Surrogate-model predictions

estimated r2SCAN+rVV10 gives MgTe (10-10) grown on RbDyS2 (11-20) an interface separation energy of 0.63 J m-2.
estimated r2SCAN+rVV10 gives P63/m Nb3S4(11-20) on Immm Sr2PdO3(001) (remark: this method failed a lab check: work of separation) an interface separation energy of 0.48 J m-2.
estimated r2SCAN+rVV10 gives Ag2BaSnS4 (001) grown on Ca3BiN (100) an interface separation energy of 1.15 J m-2.
estimated r2SCAN+rVV10 gives WSi2 (001) grown on YOF (0001) (remark: this method failed a lab check: work of separation) an interface separation energy of 0.51 J m-2.